Surrogate-model predictions

zinc-blende SiGe in F-43m, first-neighbour pair formed by Be substituting for Ge and the Sc-on-Ge substitution, an ordered alloy by ML-predicted HSE06 (remark: shallow levels aren't counted) -> depth of the -1/-2 level below the CBM 0.87 eV
cubic BAs, As at an interstitial site immediately neighbouring Ga on the B sublattice by estimated HSE06 (remark: shallow levels aren't counted) -> +1/0 level below the conduction band minimum 1.13 eV
wurtzite AlN, nearest-neighbor pair of Ti substituting for Al and As replacing an Al atom by ML-HSE06 (remark: shallow levels aren't counted) -> charge transition level (+1/0) below the conduction band minimum 2.15 eV
alpha-Al2O3 in R-3c, nearest-neighbor pair of tellurium at an oxygen site and gallium on the aluminum site by surrogate HSE06 (remark: shallow levels aren't counted) -> ε(0/-2) measured down from the conduction band edge 0.94 eV
3C-SiC in F-43m, extra N atom between lattice sites immediately neighbouring a single Pt atom replacing Si by estimated HSE06 (remark: shallow levels aren't counted) -> ε(+1/0) measured down from the conduction band edge 1.48 eV
diamond cubic Si in Fd-3m, substitutional Bi on the Si sublattice paired with interstitial Na by ML-HSE06 (remark: shallow levels aren't counted) -> transition level below conduction band (+1/0) 0.19 eV
rutile SnO2 in P42/mnm, complex of Na occupying one Sn site and Al on the Sn sublattice at nearest-neighbour separation by ML-HSE06 (remark: shallow levels aren't counted) -> -3/-4 transition level relative to the CBM (downward) 0.28 eV
zinc-blende InP in F-43m, Ni on In's site next to interstitial Cl by ML-predicted HSE06 (remark: shallow levels aren't counted) -> ε(-1/-2) measured down from the conduction band edge 0.09 eV